Estimates for ideal, clean interfaces

Compound & Method & Remark & Work of separation [J/m²] \\
\hline
Ta4N5(001) (I4/m)/Fe(111) (Im-3m) & ML-predicted r²SCAN+rVV10 & - & 2.9 \\
BaTe(100) (Fm-3m)/TeO3(01-12) (R-3c) & ML-predicted r²SCAN+rVV10 & - & 2.1 \\
Pnma ZrGe(001) on P42/nmc HfO2(001) & ML-predicted r²SCAN+rVV10 & this method failed a lab check: work of separation & 1.37 \\
P63/mmc Pt2Si3(0001) on Pnma ZrPtGe(101) & ML-predicted r²SCAN+rVV10 & - & 2.75 \\